Ga<sub>5</sub>Ge<sub>2</sub> [R3m, rhombohedral] | ML-DFT (r2SCAN) (remark: without LO-TO splitting) | highest optical phonon frequency at Γ: 246 cm-1
OSn [P-62m, hexagonal] | ML-DFT (r2SCAN) (remark: without LO-TO splitting) | highest optical phonon frequency at Γ: 531 cm-1
B<sub>2</sub>O<sub>6</sub>PbSr [R-3, rhombohedral] | ML-r2SCANh (remark: without LO-TO splitting) | highest optical phonon frequency at Γ: 1238 cm-1
BrF<sub>4</sub>Rb [I4/mcm, tetragonal] | ML-DFT (r2SCAN) (remark: without LO-TO splitting) | highest optical phonon frequency at Γ: 534 cm-1
BiFeMgO<sub>6</sub>Sn [Pc, monoclinic] | ML-r2SCAN+U (remark: without LO-TO splitting) | highest optical phonon frequency at Γ: 682 cm-1
α-CuI<sub>2</sub>O<sub>6</sub> | ML-DFT (r2SCAN) (remark: without LO-TO splitting) | highest optical phonon frequency at Γ: 801 cm-1
ZnAl2(SeO3)4 [R-3m] | ML-DFT (r2SCAN) (remark: without LO-TO splitting) | highest optical phonon frequency at Γ: 916 cm-1
GaH<sub>2</sub>Rb [Cmcm, orthorhombic] | ML-DFT (r2SCAN) (remark: without LO-TO splitting) | highest optical phonon frequency at Γ: 1659 cm-1
tetragonal KCeCu2F8 [I422, no. 97] | ML-r2SCAN+U (remark: without LO-TO splitting) | highest optical phonon frequency at Γ: 491 cm-1
Br<sub>8</sub>Li<sub>6</sub>Mn [Fm-3m, cubic] | ML-r2SCAN+U+rVV10 (remark: without LO-TO splitting) | highest optical phonon frequency at Γ: 309 cm-1
BaBiCo<sub>4</sub>O<sub>7</sub> [P1, triclinic] | ML-r2SCAN+U (remark: without LO-TO splitting) | highest optical phonon frequency at Γ: 661 cm-1
Cd<sub>8</sub>GaP<sub>15</sub> [P1, triclinic] | ML-r2SCAN+rVV10 (remark: without LO-TO splitting) | highest optical phonon frequency at Γ: 471 cm-1